Calculated results with some random noise added

According to approximate HSE06, a complex of the C_O substitutional defect and a single Y atom replacing Hf at nearest-neighbour separation in monoclinic HfO2 has a binding energy (positive if they attract) (C_O(-2) + Y_Hf(-1) → C_O–Y_Hf(-3)) of -0.74 eV. According to approximate HSE06, the O_N-Sc_Al pair in wurtzite AlN has a defect-pair binding energy for O_N(+1) + Sc_Al(0) → O_N–Sc_Al(+1) of 0.22 eV.